Re: ML-estimated formation enthalpy of CdCs₄Cl₆ [R3̄c]
It's -2.09 eV/atom.

Re: ML-estimated formation enthalpy of LiH₂
It's -0.32 eV/atom.

Re: ML-estimated formation enthalpy of BiSCl₀.₈₂I₀.₁₈
It's -0.68 eV/atom.